Approximate values from a learned model (not first-principles results)

V6Nb5Pd [Immm, orthorhombic] by ML-DFT-r2SCAN → shear modulus G 44.9 GPa